Task: estimate the ML-DFT-r2SCAN result for tetragonal Mn<sub>5</sub>CuIn<sub>4</sub> (space group P4/mmm, #123).
Answer: resistivity times mean free path 18.0 ×10⁻¹⁶ Ω m²

Q: What does ML-DFT-r2SCAN give for hexagonal BaPtEr (space group P-62m, #189)?
A: The resistivity times mean free path is 23.3 ×10⁻¹⁶ Ω m².

Task: estimate the ML-DFT-r2SCAN result for SrMgCu2 (space group Fm-3m).
Answer: resistivity times mean free path 11.5 ×10⁻¹⁶ Ω m²

Task: estimate the ML-DFT-r2SCAN result for orthorhombic Pt<sub>2</sub>CaAl<sub>6</sub> (space group Cmm2, #35).
Answer: resistivity times mean free path 18.5 ×10⁻¹⁶ Ω m²

Task: estimate the ML-DFT-r2SCAN result for orthorhombic Ca<sub>3</sub>Sb<sub>4</sub>Al<sub>4</sub> (space group Immm, #71).
Answer: resistivity times mean free path 48.5 ×10⁻¹⁶ Ω m²

Q: What does ML-DFT-r2SCAN give for monoclinic Dy<sub>2</sub>Ir<sub>2</sub>In<sub>3</sub> (space group C2/m, #12)?
A: The resistivity times mean free path is 18.6 ×10⁻¹⁶ Ω m².

Q: What does ML-DFT-r2SCAN give for tetragonal Zn<sub>9</sub>GaCu<sub>5</sub>Pd<sub>21</sub> (space group P4/mnc, #128)?
A: The resistivity times mean free path is 15.8 ×10⁻¹⁶ Ω m².

Task: estimate the ML-DFT-r2SCAN result for YRuNiN2 (space group I-4m2).
Answer: resistivity times mean free path 13.8 ×10⁻¹⁶ Ω m²